# Properties predicted by machine learning for known or invented materials (not calculations)

When trigonal K₂TeS₄ (P3m1) is calculated with ML-r2SCAN+rVV10, the me* is 0.58 m₀.

When triclinic Mg₂Al₉Ag₈BO₂₁ (P1̄) is calculated with ML-r2SCAN, the me* is 0.55 m₀.

When Bi3GaO6 (P21/c) is calculated with ML-r2SCAN, the me* is 0.76 m₀.

We ran ML-r2SCAN+rVV10 on monoclinic KTl₂BPb₂Se₈ (P2₁/m) and found that its me* is 0.48 m₀.

We ran ML-r2SCAN on tetragonal NaCa₄NbBO₈ (I4̄m2) and found that its me* is 1.58 m₀.

We ran ML-r2SCAN on AsHfBiO6 (P-31c) and found that its me* is 0.50 m₀.

We ran ML-r2SCAN on hexagonal CaPb₂F₆ (P6̄2m) and found that its me* is 0.77 m₀.

We ran ML-r2SCAN on rhombohedral ThMo₆Se₂S₆ (R3̄) and found that its me* is 1.63 m₀.

We ran ML-r2SCAN, without spin-orbit coupling, over all directions on Sr2NpPuO6 (P321) and found that its me* is 11.8 m₀.

We ran ML-r2SCAN on rhombohedral Cs₂CeSe₃O₁₂ (R3̄m) and found that its me* is 17.8 m₀.

When monoclinic K₂TlLaF₈ (P2/m) is calculated with ML-r2SCAN, the me* is 1.15 m₀.

When monoclinic KGeSe₃ (P2/c) is calculated with ML-r2SCAN+rVV10, the me* is 0.69 m₀.